Surrogate-model predictions

Pm-3m TmTl(100) on Fm-3m MgO(100) / surrogate r2SCAN+rVV10 (remark: this method failed a lab check: work of separation) / work of separation: 0.8 J/m²
Pmn21 Cu2ZnSiS4(010) on P63/mmc GaS(0001) / surrogate r2SCAN+rVV10 / work of separation: 0.3 J/m²
BiO2 (100) [C2/c] on Al5C3N (0001) [P63/mmc] / surrogate r2SCAN+rVV10 / work of separation: 0.9 J/m²
Mn2Au (103) [I4/mmm] on HfSe2 (0001) [P-3m1] / surrogate r2SCAN+rVV10 (remark: this method failed a lab check: work of separation) / work of separation: 0.8 J/m²
Y5Ge3 (10-10) [P63/mcm] on GeTe (100) [Fm-3m] / surrogate r2SCAN+rVV10 (remark: this method failed a lab check: work of separation) / work of separation: 2.2 J/m²
TiSi (001) [Pnma] on SrCaSi (001) [Pnma] / surrogate r2SCAN+rVV10 (remark: this method failed a lab check: work of separation) / work of separation: 1.4 J/m²
F-43m ErAuSn(110) on C2/m HgCdO2(100) / surrogate r2SCAN+rVV10 / work of separation: 2.5 J/m²
NbGe2 (0001) [P6222] on NbRu (110) [P4/mmm] / surrogate r2SCAN+rVV10 / work of separation: 4.3 J/m²
TaO2 (110) [P42/mnm] on CaH2 (001) [Pnma] / surrogate r2SCAN+rVV10 (remark: this method failed a lab check: work of separation) / work of separation: 1.1 J/m²
MnIr (101) [P4/mmm] on YAlO3 (110) [Pnma] / surrogate r2SCAN+rVV10 (remark: this method failed a lab check: work of separation) / work of separation: 1.8 J/m²
Co (0001) [P63/mmc] on LaSn3 (111) [Pm-3m] / surrogate r2SCAN+rVV10 / work of separation: 2.8 J/m²
PtSn (10-10) [P63/mmc] on ThRh3 (100) [Pm-3m] / surrogate r2SCAN+rVV10 / work of separation: 3.6 J/m²
Ti2N (111) [P42/mnm] on InPO4 (112) [Cmcm] / surrogate r2SCAN+rVV10 (remark: this method failed a lab check: work of separation) / work of separation: 2.8 J/m²
La (100) [Fm-3m] on MgCl2 (0001) [P-3m1] / surrogate r2SCAN+rVV10 (remark: this method failed a lab check: work of separation) / work of separation: 0.3 J/m²
Ge2Sb2Te5 (0001) [P-3m1] on Cs2PtCl6 (111) [Fm-3m] / surrogate r2SCAN+rVV10 / work of separation: 0.3 J/m²
Fm-3m Rh(111) on Cmcm KCuO2(010) / surrogate r2SCAN+rVV10 (remark: this method failed a lab check: work of separation) / work of separation: 0.4 J/m²
Pm-3m PrB6(111) on P63/mmc AlTi4N3(0001) / surrogate r2SCAN+rVV10 / work of separation: 4 J/m²
Ti (0001) on top of N-terminated Ta2N (11−21) / surrogate r2SCAN+rVV10 (remark: this method has passed no lab check, and failed one on pairs that react) / work of separation: 4.5 J/m²
PtCoO2 (01-12) [R-3m] on Sm2O2Te (103) [I4/mmm] / surrogate r2SCAN+rVV10 (remark: this method failed a lab check: work of separation) / work of separation: 1.5 J/m²
NbTe4 (110) [P4/mcc] on La4O4Se3 (110) [Amm2] / surrogate r2SCAN+rVV10 (remark: this method failed a lab check: work of separation) / work of separation: 0.7 J/m²
P-3m1 MgAl2C2(0001) on Fd-3m MgAl2O4(111) / surrogate r2SCAN+rVV10 / work of separation: 2 J/m²
TaNi3 (010) [Pmmn] on RuO2 (101) [P42/mnm] / surrogate r2SCAN+rVV10 / work of separation: 4.1 J/m²
ScAl3 (110) [Pm-3m] on YGe3 (021) [Cmcm] / surrogate r2SCAN+rVV10 / work of separation: 2.2 J/m²
Ti2InN (0001) [P63/mmc] on NbTe2 (10-1) [C2/m] / surrogate r2SCAN+rVV10 / work of separation: 2.2 J/m²
Pm-3m TbMg(100) on F-43m CdSe(110) / surrogate r2SCAN+rVV10 (remark: this method failed a lab check: work of separation) / work of separation: 2.3 J/m²
AlN (11-20) [P63mc] on CsCuO (100) [Cmcm] / surrogate r2SCAN+rVV10 / work of separation: 1.4 J/m²
Fm-3m CoSi2(111) on R-3c AlF3(0001) / surrogate r2SCAN+rVV10 (remark: this method failed a lab check: work of separation) / work of separation: 0.5 J/m²
Cr(110) on B-ended TaB2(0001) (aluminium diboride structure) / surrogate r2SCAN+rVV10 (remark: this method has passed no lab check, and failed one on pairs that react) / work of separation: 4.6 J/m²
Ta2N (10-10) [P-31m] on SiO2 (10-10) [P3221] / surrogate r2SCAN+rVV10 (remark: this method failed a lab check: work of separation) / work of separation: 3.8 J/m²
V3Sb (111) [Pm-3n] on Ge4As2Te7 (0001) [R-3m] / surrogate r2SCAN+rVV10 (remark: this method failed a lab check: work of separation) / work of separation: 2.8 J/m²
DyH2 (111) [Fm-3m] on SrAg5 (0001) [P6/mmm] / surrogate r2SCAN+rVV10 / work of separation: 1.5 J/m²
Rh (111) on top of PbWO4 (001) / surrogate r2SCAN+rVV10 (remark: this method failed a lab check: a work of adhesion's change between two substrates) / work of separation: 1 J/m²